We used a machine-learned model to estimate what the named method would give for every value below; these are not calculations or measurements. Some random noise has been added.

The table lists the surrogate HSE06 association energy for neutral pair from neutral constituents (> 0 is attractive) for a defect pair of Pd in an interstitial position and a vacant Sn site in α-SnO (No. 129) as about 0.7 eV.
As for the YGe/SiGe (001) interface with the Na_i defect (remark: an idealized interface), the segregation energy (best interface site versus semiconductor bulk, negative values favour pile-up) with surrogate r²SCAN comes out at about -0.8 eV.
The segregation energy (dopant energy at the best interface site minus that inside the semiconductor) for the K/Si (111) interface with Be occupying one Si site (remark: an idealized interface), according to surrogate r²SCAN, is about -0.73 eV.
What does surrogate r²SCAN give for the best-site segregation energy (interface minus semiconductor interior) of a substitutional B atom at an interface site in the Hf$_2$Cu/Si (110) stack (remark: an idealized interface)? -1.0 eV.
Here the interfacial work of separation (both surfaces relaxed, impurity retained by the one that binds it more strongly) for Os (0001) on BeO (11$\bar{2}$0) with 12.3 O atoms per square nanometre where the two meet (remark: not checked against measurements) is given by surrogate r²SCAN as 0.1 J m⁻².
Within surrogate r²SCAN, the best-site segregation energy (interface minus semiconductor interior) for the Fe_i defect at the interface that Ge (001) forms with Ti$_5$Si$_3$ (remark: an idealized interface) comes to -2.76 eV.
The relaxed separation energy per unit area obtained with surrogate r²SCAN for the Cd (0001)/LaOBr (001) stack with an amount of C equivalent to 0.62 ML between the layers (remark: not checked against measurements) is about 0.3 J m⁻².
The surrogate r²SCAN result for the work of separation after relaxation of the CuZn (110)/rock salt-structured TaN (001) interface after the addition of H at a dose of 3.5e14 cm^-2 (remark: not checked against measurements) is 1.1 J m⁻².
Evaluating the interfacial work of separation for an overlayer of Mo (110) on KCl (001) with Al at a coverage of 0.82 ML at the buried interface (remark: this method failed a lab check: a work of adhesion's change between two substrates) with surrogate r²SCAN+rVV10 gives about 0.4 J m⁻².
Checked the surrogate HSE06 interstitial-to-cluster binding energy for a vacancy decorated with four Sb on adjacent substitutional sites in α-Ge after capturing a single Fe interstitial (remark: all defects neutral) and got 2.0 eV.
The short answer is that the surrogate r²SCAN interface segregation energy (referenced to the dopant inside the semiconductor, negative if the best interface site attracts it) for an interstitial vanadium atom sitting between the Au$_2$Ga film and the Si (110) surface (remark: an idealized interface) is -0.96 eV.
The surrogate HSE06 number for the binding energy of the complex (positive means attraction) for neutral pair from neutral constituents of a Cu-for-Al substitution next to Cu at an interstitial site (Cu_Al–Cu_i) in alpha-Al2O3 is 6.1 eV.
For a system consisting of CuSe$_2$ on Si (001) with H at an interstitial site at the interface (remark: an idealized interface), the surrogate r²SCAN segregation energy (minimum dopant energy over interface sites minus its energy within the semiconductor) is -0.6 eV.
The surrogate r²SCAN+rVV10 result for the work of separation (relaxed, with the impurity staying on whichever surface gives the lower energy) of an interface holding a sheet density of 2.6e14 B atoms per cm² between Nb (110) and Ti-ended Ti$_2$AlN (0001) (remark: this method has passed no lab check, and failed one on pairs that react) is 5.27 J m⁻².
